Predictions of a model fitted to DFT.

formula & space group & case & theory & ionization energy [eV] \\
\hline
TlMnScF6 & P312 & (10-11) surface, from the bulk band edges & ML-HSE06 & 7.1 \\
orthorhombic Sr$_{2}$Ta$_{2}$O$_{7}$(010) surface & Cmc2$_{1}$, No. 36 & from the bulk band edges & ML-HSE06 & 7.6 \\
tetragonal ZnZrN$_{2}$(100) surface & I4$_{1}$/amd, No. 141 & from the bulk band edges & ML-r2SCAN & 4.1 \\
tetragonal K$_{4}$OBr$_{2}$(101) surface & I4/mmm, No. 139 & from the bulk band edges & ML-r2SCAN+rVV10 & 2.5 \\